Output of a DFT surrogate:

formula; functional; remark; total dielectric constant (electronic + ionic)
non-crystalline 84.5HfO₂·3.7Y₂O₃·8.6SiO₂·3.2Ta₂O₅; ML-r²SCAN; a learned potential made the glass; 17.7
non-crystalline Te₀.₉₄Ti₀.₀₆O₀.₃₄₈N₁.₁₀₁; ML-r²SCAN; a learned potential made the glass; 22.6
non-crystalline 60.9La₂O₃·13Y₂O₃·26.1TiO₂; ML-r²SCAN; a learned potential made the glass; 24.5
non-crystalline 41SnO₂·31SiO₂·28ZnO; ML-r²SCAN; a learned potential made the glass; 10.5